Properties predicted by machine learning:

We ran ML-r2SCAN+rVV10 on the 1L-MoTe2/Ta (111) interface and found that its unrelaxed work of separation is 1.62 J/m².

We ran ML-r2SCAN+rVV10 on the 1L-MoS2/W (100) interface and found that its unrelaxed work of separation is 2.83 J/m².

We ran ML-r2SCAN+rVV10 on monolayer arsenene on Zn(0001) and found that its unrelaxed work of separation is 0.47 J/m².

We ran ML-r2SCAN+rVV10 on the 1L-α-In2Se3 (octahedral In down)/HfTe2 interface and found that its unrelaxed work of separation is 0.29 J/m².

We ran ML-r2SCAN+rVV10 on the 1L-TiS3/Cu3Au (111) interface and found that its unrelaxed work of separation is 1.04 J/m².

When monolayer phosphorene on Pt3Sn(111) is calculated with ML-r2SCAN+rVV10, the unrelaxed work of separation is 2.09 J/m².

We ran ML-r2SCAN+rVV10 on the 1L-SnS2/TiSe2 interface and found that its unrelaxed work of separation is 0.24 J/m².

We ran ML-r2SCAN+rVV10 on the 1L-ZrSe2/Mg (10-10) interface and found that its unrelaxed work of separation is 0.80 J/m².

When monolayer MoS2 on Tl(10-10) is calculated with ML-r2SCAN+rVV10, the unrelaxed work of separation is 0.45 J/m².

When the 1L-PdS2/Zn (10-10) interface is calculated with ML-r2SCAN+rVV10, the unrelaxed work of separation is 0.44 J/m².

We ran ML-r2SCAN+rVV10 on the 1L-MoSSe (S side down)/Cu3Au (111) interface and found that its unrelaxed work of separation is 0.85 J/m².

We ran ML-r2SCAN+rVV10 on the 1L-α-In2Se3 (octahedral In down)/Cu (100) interface and found that its unrelaxed work of separation is 1.58 J/m².

When monolayer MoTe2 on Zn(0001) is calculated with ML-r2SCAN+rVV10, the unrelaxed work of separation is 0.47 J/m².

When the 1L-HfS2/Rh (111) interface is calculated with ML-r2SCAN+rVV10, the unrelaxed work of separation is 1.64 J/m².

When monolayer SnS2 on HfTe2 is calculated with ML-r2SCAN+rVV10, the unrelaxed work of separation is 0.21 J/m².

When monolayer PtTe2 on TiS2 is calculated with ML-r2SCAN+rVV10, the unrelaxed work of separation is 0.31 J/m².